Estimated by a model fitted to DFT

crystal; functional; remark; result
tetragonal magnesium silicon arsenide (100) on top of orthorhombic AlGaN2 (010) [wurtzite (10-10)]; surrogate r²SCAN+rVV10; -; work per unit area to separate the interface into two free surfaces 1.58 J/m²
cubic lead sulfide (110) on top of tetragonal lanthanum oxytelluride (103); surrogate r²SCAN+rVV10; -; work per unit area to separate the interface into two free surfaces 0.64 J/m²
hexagonal Ta4AlC3 (0001) on top of cubic ZrRh3 (100); surrogate r²SCAN+rVV10; -; work per unit area to separate the interface into two free surfaces 5.92 J/m²
CsCl-type YAg (100) on top of hexagonal molybdenum ditelluride (0001); surrogate r²SCAN+rVV10; this method failed a lab check: work of separation; work per unit area to separate the interface into two free surfaces 1.5 J/m²
P63/mmc RhTe(10-11) on I4/mmm In(101); surrogate r²SCAN+rVV10; -; work per unit area to separate the interface into two free surfaces 2.06 J/m²
Ce(111) on N-ended Ta2N(−12−11) (ε-Fe2N structure); surrogate r²SCAN+rVV10; this method has passed no lab check, and failed one on pairs that react; reversible work per unit area to separate the interface into two free surfaces 3.28 J/m²
I4/m Zr5Te4(100) on I4/mmm Ba2ZrS4(001); surrogate r²SCAN+rVV10; this method failed a lab check: work of separation; work per unit area to separate the interface into two free surfaces 0.5 J/m²
rhombohedral antimony (0001) on top of chalcopyrite CaGeN2 (110); surrogate r²SCAN+rVV10; this method failed a lab check: work of separation; work per unit area to separate the interface into two free surfaces 0.48 J/m²